# Approximate values from a learned model for real and hypothetical materials (not first-principles results)

compound; theory; remark; formation energy [eV/atom]
a-Si–Se (7 at.% Si and 93 at.% Se); ML-r2SCAN+D3; a learned potential made the glass; -0.01
a-YSiON (21.2 at.% Y, 17.4 at.% Si, 51 at.% O and 10.4 at.% N); ML-DFT-r2SCAN; a learned potential made the glass; -3.08
a-Ga–Ge–As–S (12 at.% Ga, 8 at.% Ge, 22 at.% As and 58 at.% S); ML-r2SCAN+D3; a learned potential made the glass; -0.28
a-SiAlON (33 at.% Si, 2.9 at.% Al, 52 at.% O and 12.2 at.% N); ML-DFT-r2SCAN; a learned potential made the glass; -2.49
a-YSiAlON (23.9 at.% Y, 13 at.% Si, 5 at.% Al, 35.4 at.% O and 22.6 at.% N); ML-DFT-r2SCAN; a learned potential made the glass; -2.66
a-Si–Sb–Se–S (8 at.% Si, 19 at.% Sb, 45 at.% Se and 28 at.% S); ML-r2SCAN+D3; a learned potential made the glass; -0.18
a-SiLaTiON (21.5 at.% Si, 14.1 at.% La, 3.5 at.% Ti, 40.9 at.% O and 20.1 at.% N); ML-DFT-r2SCAN; a learned potential made the glass; -2.60
amorphous silicon aluminum lanthanum oxide (Al/(Si+Al+La) = 0.23, La/(Si+Al+La) = 0.03); ML-DFT-r2SCAN; a learned potential made the glass; -2.97